| Crystal | Space group | System | Theory | Remark | Result |
|---|---|---|---|---|---|
| amorphous Si36Bi23Te41 | - | - | ML-r2SCAN+rVV10 | a learned potential made the glass | Young's modulus (Y) 27 GPa |
| crystalline MoTiN2 on amorphous HfO2 | - | - | ML-r2SCAN | a learned potential made the glass; this method failed a lab check | effective work function 3.8 eV |
| Ca4Zn2P | R-3m | - | ML-r2SCAN | - | unscreened plasma frequency 2.7 eV |
| Pb(111) on In2O3(11−20) (corundum structure) | - | - | ML-r2SCAN+rVV10 with HSE06 band edges | - | E$_c$ − E$_F$ at the interface -0.6 eV |
| β-Al$_{0.75}$Ga$_{1.25}$O$_3$/β-Al$_{1.5}$In$_{0.5}$O$_3$ heterostructure, strained to β-Al$_{0.25}$In$_{0.5}$Ga$_{1.25}$O$_3$ (010) | - | - | an ML model of a dielectric-dependent hybrid + spin-orbit coupling | this method failed a lab check | conduction band offset ΔE$_c$ (positive if lower in β-Al$_{0.75}$Ga$_{1.25}$O$_3$) 0.2 eV |
| LiMg4Ru2H13 | P63/mmc | (10-10) surface, from the bulk band edges | ML-r2SCAN | - | ionization energy 5.3 eV |
| ZnGeO3 | R-3 | Zn and Ge on each other's sites, charge: 0 | ML-r2SCAN | - | formation energy of a pair of neighbouring anti-site defects 2.0 eV |
| Fd-3m ZnRh2O4(100) on R-3c Al2O3(01-12) | - | - | ML-r2SCAN+rVV10 with HSE06 band edges | - | valence band offset ΔE$_v$ (positive if lower in Al$_2$O$_3$) 1.3 eV |